Typical ML-estimated fundamental gap of Cs0.03K2.97GdBr6 (Fm-3m): 4.51 electron-volts
Just to confirm, the room-temperature ML-estimated bandgap of LaTeF is 1.92 electronvolts.
At 300 K, Cu2B2S5 has an ML-estimated band gap of 2.76 eV.
By comparison, the ML-estimated fundamental band gap of YMg2VN4 is 2.4 eV.